Crystal, Theory, Remark, Interface separation energy [J m⁻²]
rutile-structured OsO2(101) covered by Tl(0001), ML-r2SCAN+rVV10, this method failed a lab check, 1.21
rock salt-structured VC(110) covered by Cu(001), ML-r2SCAN+rVV10, this method failed a lab check, 3.65
Mo(110) on ZnTiO3(10−14) (ilmenite structure), ML-r2SCAN+rVV10, this method failed a lab check, 2.09
rock salt-structured NaF(110) covered by W(110), ML-r2SCAN+rVV10, this method failed a lab check, 0.78
Ta-terminated TaN(10−11) (tungsten carbide type) covered by Ba(110), ML-r2SCAN+rVV10, this method failed a lab check, 1.88
fluorite-structured CoSi2(110) covered by Re(0001), ML-r2SCAN+rVV10, this method failed a lab check, 4.66
AgMg(110) on N-ended Ta2N(0001) (ε-Fe2N structure), ML-r2SCAN+rVV10, this method failed a lab check, 1.76
B-terminated aluminium diboride-structured TiB2(0001) covered by V(110), ML-r2SCAN+rVV10, this method failed a lab check, 6.59
Mo-terminated rhombohedral MoB2-structured MoB2(0001) covered by Ru(0001), ML-r2SCAN+rVV10, this method failed a lab check, 5.71
ZrO2(001) (tetragonal zirconia type) covered by AgMg(110), ML-r2SCAN+rVV10, this method failed a lab check, 1.14
TiO2(101) (anatase type) covered by Mg(0001), ML-r2SCAN+rVV10, this method failed a lab check, 1.11
Mo-terminated cubic perovskite-structured SrMoO3(001) covered by Co(0001), ML-r2SCAN+rVV10, this method failed a lab check, 2.32
ζ-Fe2N-structured Mo2C(101) covered by Bi(0001), ML-r2SCAN+rVV10, this method failed a lab check, 1.73
Li(110) on TiN(001) (rock salt structure), ML-r2SCAN+rVV10, this method failed a lab check, 1.47
wolframite-structured InTaO4(−111) covered by Ni(111), ML-r2SCAN+rVV10, this method failed a lab check, 1.52
anti-CdI2-structured Ta2C(01−11) covered by Rh(111), ML-r2SCAN+rVV10, this method failed a lab check, 4.93